tetragonal Zr2CoCuSn2 in P-4m2, no. 115, (001) surface
functional: ML-RPBE
OH adsorption energy using the revised PBE functional of Hammer, Hansen and Nørskov: -1.34 eV

a-Ge87Si13
functional: ML-r2SCAN+rVV10
remark: a learned potential made the glass
mass density (ρ): 5.15 g/cm³

monoclinic YZnInTe3 in P21/m, no. 11, temperature: 300
functional: ML-r2SCAN+rVV10
isotropic average of the lattice thermal conductivity tensor at 300 K without isotopic disorder (phonon Boltzmann equation, r2SCAN meta-GGA): 0.59 W/(m K)

tetragonal CuAu in P4/mmm, no. 123, (100) surface
functional: ML-r2SCAN+rVV10
WF: 4.80 eV